Surrogate-model predictions

With ML-r²SCAN+rVV10, we obtain for Pr₂O₂Te (103) [I4/mmm] covered by KLaTe₂ (0001) [R3̄m] a work of separation of 0.31 J/m².

Calculations on K₃OI (100) [Pm3̄m] covered by HoHg (100) [Pm3̄m] with ML-r²SCAN+rVV10 (remark: this method failed a lab check: work of separation) yield a work of separation of 1.72 J/m².